Output of a DFT surrogate for materials that may not exist (not simulated directly)

When GdCdSnAtBr8 [Imm2] (at 300 K) is calculated with ML-r²SCAN+rVV10, the median mean free path (MFP) of heat-conducting phonons is 8.9 nm.